Neural-network predictions for materials that may not exist (not first-principles results):

* ScSn3Bi5 (P1, #1): ML-r²SCAN+rVV10 (remark: without LO-TO splitting) highest optical phonon frequency at Γ 198 cm^-1
* interface of Al0.8125Ga0.1875P with GaAs0.8125Sb0.1875 on GaAs(001): ML-HSE06 + SOC (remark: this method failed a lab check) conduction band offset Ec(GaAs0.8125Sb0.1875) − Ec(Al0.8125Ga0.1875P) 0.25 eV
* Re(0001) contact to LaGaO3(001), fit 2: ML-r²SCAN+rVV10 with HSE06 band edges (remark: this method failed a lab check) ΦBn 1.86 eV
* Li4Cu5AsP12 (Pmn21, #31), evaluated at temperature T = 300 K: ML-r²SCAN+rVV10 monoisotopic lattice thermal conductivity 1.76 W/(m K)
* amorphous Si-N-H-C (27 at.% N, 21 at.% H and 9 at.% C, balance Si, 2.559 g/cm3): ML-r²SCAN+rVV10 (remark: a learned potential made the glass) Young modulus 170 GPa
* AgAsP (C2/c, #15), temperature: 300: ML-r2SCAN Tr(κL)/3 of the isotopically pure material at 300 K (BTE, r2SCAN functional) 1.38 W/(m K)
* Sr4NiGe4PdPt4 (P31m, #157): ML-r2SCAN plasma energy 4.81 eV
* amorphous Ta0.67Y0.33: ML-r2SCAN (remark: a learned potential made the glass; the modulus is about 15% above a fully relaxed glass's) Young modulus 75 GPa